- I41/a CaWO4(112) on I4/mmm Pa(101), fit 2: ML-r2SCAN+rVV10 (remark: this method failed a lab check) work of interfacial separation 1.97 J/m²